Estimates for ideal, clean interfaces

With estimated r2SCAN+rVV10, we obtain for Zr(10-11) (P63/mmc) on top of Ba3As2O8(0001) (R-3m) (remark: this method failed a lab check: work of separation) a work of interfacial separation of 0.78 J/m2. With estimated r2SCAN+rVV10, we obtain for NaI(100) (Fm-3m) on top of P(010) (Cmce) a work of interfacial separation of 0.27 J/m2. With estimated r2SCAN+rVV10, we obtain for 4H SiC(0001)A on top of SnS2(0001) (P-3m1) a work of interfacial separation of 1.52 J/m2. With estimated r2SCAN+rVV10, we obtain for P-3m1 Ge2As2Te5(0001) on I4/mmm Ba2ZrS4(001) a work of interfacial separation of 0.39 J/m2. With estimated r2SCAN+rVV10, we obtain for NbN(10-11) (P-6m2) on top of Mg(10-11) (P63/mmc) a work of interfacial separation of 2.22 J/m2. Calculations on Ir(111) (Fm-3m) on top of HfTe5(010) (Cmcm) with estimated r2SCAN+rVV10 yield a work of interfacial separation of 1.14 J/m2. Calculations on Pnnm CaCl2(010) on R-3m RbHoS2(10-14) with estimated r2SCAN+rVV10 yield a work of interfacial separation of 0.52 J/m2. Calculations on Pbam Y4C5(010) on P-6m2 GaSe(0001) with estimated r2SCAN+rVV10 (remark: this method failed a lab check: work of separation) yield a work of interfacial separation of 0.84 J/m2. Calculations on SrPd2(111) (Fd-3m) on top of WC(10-10) (P-6m2) with estimated r2SCAN+rVV10 yield a work of interfacial separation of 2.69 J/m2. With estimated r2SCAN+rVV10, we obtain for Ti2AlN(0001) (P63/mmc) on top of PdSi(011) (Pnma) a work of interfacial separation of 3.93 J/m2. With estimated r2SCAN+rVV10, we obtain for I4/mmm NbGa3(112) on Fm-3m K2Pt(110) (remark: this method failed a lab check: work of separation) a work of interfacial separation of 1.38 J/m2. With estimated r2SCAN+rVV10, we obtain for Cu2SnTe3(010) (Imm2) on top of YNi2(100) (Fd-3m) a work of interfacial separation of 2.55 J/m2. With estimated r2SCAN+rVV10, we obtain for NbGa3(101) (I4/mmm) on top of Ir4Si5(001) (P21/m) a work of interfacial separation of 2.89 J/m2. Calculations on RbGeI3(110) (Pm-3m) on top of Sr3SiO(100) (Pnma) with estimated r2SCAN+rVV10 yield a work of interfacial separation of 0.97 J/m2. Calculations on Si3N4(10-10) (P63/m) on top of RbErS2(0001) (R-3m) with estimated r2SCAN+rVV10 yield a work of interfacial separation of 0.56 J/m2. With estimated r2SCAN+rVV10, we obtain for Mg4Nb2O9(0001) (P-3c1) on top of SrCaSi(100) (Pnma) a work of interfacial separation of 1.68 J/m2. Calculations on Fm-3m YSe(100) on Fm-3m Yb(110) with estimated r2SCAN+rVV10 yield a work of interfacial separation of 0.9 J/m2. With estimated r2SCAN+rVV10, we obtain for Fm-3m Al(100) on C2/m TaSb2(001) a work of interfacial separation of 2.59 J/m2. Calculations on SrNb4O6(001) (P4/mmm) on top of Ru(10-11) (P63/mmc) with estimated r2SCAN+rVV10 yield a work of interfacial separation of 2.12 J/m2. Calculations on Pm-3m VTc(111) on C2/m NbTe2(20-1) with estimated r2SCAN+rVV10 yield a work of interfacial separation of 2.08 J/m2. Calculations on P-3m1 HfTe2(0001) on R-3m RbNdS2(10-14) with estimated r2SCAN+rVV10 (remark: this method failed a lab check: work of separation) yield a work of interfacial separation of 0.32 J/m2. Calculations on Na(100) (Im-3m) on top of Sb(01-15) (R-3m) with estimated r2SCAN+rVV10 yield a work of interfacial separation of 0.97 J/m2. With estimated r2SCAN+rVV10, we obtain for Fm-3m Cu(110) on Pm-3m ZrRh3(100) a work of interfacial separation of 3.5 J/m2. Calculations on VRh3(110) (Pm-3m) on top of Cu6Sn5(001) (C2/c) with estimated r2SCAN+rVV10 yield a work of interfacial separation of 4.1 J/m2. Calculations on NdCd(110) (Pm-3m) on top of Cu2SnTe3(010) (Imm2) with estimated r2SCAN+rVV10 yield a work of interfacial separation of 1.43 J/m2. Calculations on I4/mmm WSi2(101) on P63/mmc Os(10-10) with estimated r2SCAN+rVV10 yield a work of interfacial separation of 5.22 J/m2. With estimated r2SCAN+rVV10, we obtain for NbC(100) (Fm-3m) on top of AgYTe2(100) (P-421m) (remark: this method failed a lab check: work of separation) a work of interfacial separation of 0.47 J/m2. With estimated r2SCAN+rVV10, we obtain for WO3(001) with a NiAl(110) overlayer (remark: this method failed a lab check: a work of adhesion's change between two substrates) a work of separation (WoS) of 1.16 J/m2. With estimated r2SCAN+rVV10, we obtain for Bi2O3(010) (P21/c) on top of WSe2(0001) (P63/mmc) a work of interfacial separation of 0.26 J/m2. With estimated r2SCAN+rVV10, we obtain for Ba(110) on BaO-ended BaZrO3(001) (cubic perovskite structure) (remark: this method failed a lab check: a work of adhesion's change between two substrates) a work of separation (WoS) of 0.66 J/m2. Calculations on BaF2(111) (Fm-3m) on top of ZnS(111)B (F-43m) with estimated r2SCAN+rVV10 yield a work of interfacial separation of 0.54 J/m2. Calculations on LaScO3(010) with a W(110) overlayer with estimated r2SCAN+rVV10 (remark: this method failed a lab check: a work of adhesion's change between two substrates) yield a work of separation (WoS) of 1.67 J/m2.